Estimated by a model fitted to DFT

We ran ML-predicted r²SCAN+rVV10 on the Re(0001)/WSi2(001) (molybdenum disilicide structure) interface (remark: this method has passed no lab check, and failed one on pairs that react) and found that its work of separation is 4.67 J/m². When cubic SrF2(110) on top of tetragonal ScVO4(101) is calculated with ML-predicted r²SCAN+rVV10, the work of separation is 0.94 J/m². We ran ML-predicted r²SCAN+rVV10 on Im-3m V(110) on I-42d AgAlTe2(103) (remark: this method failed a lab check: work of separation) and found that its work of separation is 2.37 J/m². We ran ML-predicted r²SCAN+rVV10 on cubic BaMoO3(100) on top of monoclinic Ni3Sn4(001) and found that its work of separation is 1.75 J/m². We ran ML-predicted r²SCAN+rVV10 on Pn-3m SiC2N4(110) on Fm-3m Rb2O(110) and found that its work of separation is 0.86 J/m². When P213 CoSi(100) on Pm-3m Ti3AlC(100) is calculated with ML-predicted r²SCAN+rVV10, the work of separation is 4.25 J/m². When I4/mcm Hf2Si(001) on Fmmm Rb2P3(001) is calculated with ML-predicted r²SCAN+rVV10 (remark: this method failed a lab check: work of separation), the work of separation is 0.53 J/m². We ran ML-predicted r²SCAN+rVV10 on Pm-3m TmTl(110) on P63/mmc C(0001) and found that its work of separation is 0.86 J/m². We ran ML-predicted r²SCAN+rVV10 on hcp Os(10-11) on top of hexagonal NbAu2(11-20) and found that its work of separation is 4.94 J/m². We ran ML-predicted r²SCAN+rVV10 on P-421c Pd4S(100) on R-3m Sr2NI(10-14) (remark: this method failed a lab check: work of separation) and found that its work of separation is 1.55 J/m². We ran ML-predicted r²SCAN+rVV10 on orthorhombic Pt2Ge3(201) on top of cubic RhSi(100) and found that its work of separation is 2.25 J/m². We ran ML-predicted r²SCAN+rVV10 on hexagonal Hf5Ge3(10-10) on top of monoclinic Ta2Se3(10-1) and found that its work of separation is 2.05 J/m². When R-3m HgIn(01-12) on Fm-3m BaO(100) is calculated with ML-predicted r²SCAN+rVV10 (remark: this method failed a lab check: work of separation), the work of separation is 0.76 J/m². We ran ML-predicted r²SCAN+rVV10 on cubic ScPt(110) on top of trigonal Si3N4(10-10) (remark: this method failed a lab check: work of separation) and found that its work of separation is 3.14 J/m². We ran ML-predicted r²SCAN+rVV10 on orthorhombic ZrGe2(021) on top of antifluorite Rh2P(110) and found that its work of separation is 2.74 J/m². When P63/mmc AuSn(0001) on P-6m2 WC(11-20) is calculated with ML-predicted r²SCAN+rVV10, the work of separation is 2.81 J/m².